ML estimates for known or invented materials (not calculations).

formula; space group; method; elastic constant (C66) [GPa]
Sc2VGe3Si4; P-4m2, #115; ML-r2SCAN meta-GGA; 87.3
BaIn4Sn2; P42/mnm, #136; ML-r2SCAN meta-GGA; 8.3
ordered MnP0.25As0.75; Pmm2, #25; ML-r2SCAN meta-GGA; 63.0
La8AlY2; C2/m, #12; ML-r2SCAN meta-GGA; 19.1
LaCoB3; Cmcm, #63; ML-r2SCAN meta-GGA; 123.9
Ca3AlGa7Cu12Rh2; I-4m2, #119; ML-r2SCAN meta-GGA; 43.6
BaCa4Ge3; P4/mmm, #123; ML-r2SCAN meta-GGA; 27.5
ThSc9Al6Zn3Fe23; P-1; ML-r2SCAN meta-GGA; 60.7